Predictions of a model fitted to DFT for materials that may not exist.

[ML-r²SCAN+rVV10 with HSE06 band edges] cubic CeO₂(111) with an enargite-type Cu₃PSe₄(010) overlayer: valence offset (film less substrate) = 2.15 eV
[ML-r²SCAN+rVV10 with HSE06 band edges] cuprite Cu₂O(110) with an orthorhombic PtO₂(010) overlayer: valence offset (film less substrate) = -0.26 eV